CdSnP2 in I-42d, (110) slab | ML-r2SCAN+rVV10 | VBM depth below vacuum 5.49 eV
NaLiV2O6 in C2/c, (010) surface | ML-r2SCAN+U | VBM depth below vacuum 7.75 eV
Cs2Al2O3F2 in C2/m, (010) slab | ML-r²SCAN | VBM depth below vacuum 4.43 eV
Sr3Y2O6 in C2/m, (10-1) slab | ML-r²SCAN | VBM depth below vacuum 4.25 eV
Li3AlF6 in R3, (0001) surface | ML-r²SCAN | VBM depth below vacuum 8.42 eV
Mn6HfO8 in P4_332, (210) slab | ML-r²SCAN | VBM depth below vacuum 4.04 eV
Mg2CuTa2O8 in C2/c, (100) surface | ML-r²SCAN | VBM depth below vacuum 5.87 eV
Hg3BeTe4 in I-42m, (211) slab | ML-r2SCAN+rVV10 | VBM depth below vacuum 5.23 eV
Y2SeO2 in Immm, (011) surface | ML-r²SCAN | VBM depth below vacuum 5.32 eV
Mg2SiO4 in I-42d, (100) slab | ML-r2SCAN+rVV10 | VBM depth below vacuum 6.84 eV
ordered Sn0.25Si0.75C in P-4m2, (114) slab | ML-r²SCAN | VBM depth below vacuum 5.33 eV
Cu3ZnO4 in Cm, (100) surface | ML-r²SCAN | VBM depth below vacuum 5.23 eV
BaSrY2S5 in P4/mmm, (111) slab | ML-r²SCAN | VBM depth below vacuum 5.03 eV
Cs3FeS3 in Cmce, (100) slab | ML-r²SCAN | VBM depth below vacuum 3.08 eV
Gd2V2O2Se3 in P6_3/mmc, (0001) slab | ML-r²SCAN | VBM depth below vacuum 3.89 eV
CsLiTiS3 in Cmcm, (021) slab | ML-r2SCAN+rVV10 | VBM depth below vacuum 4.94 eV